# Learned estimates of DFT results for materials that may not exist (not first-principles results)

According to ML-r2SCAN, amorphous SiO2/HfO2 with an oxide layer of 75% Ag and 25% B (remark: a learned potential made the glass; this method failed a lab check; the HfO2 is largely crystalline) has a ΔVth of -0.87 V.